Machine-learning estimates for real and hypothetical materials.

Crystal  Symmetry  Method  E_surf [J/m2]
Zn3In2Ga3Rh2Au2 (101)  P1  ML-r2SCAN meta-GGA  0.97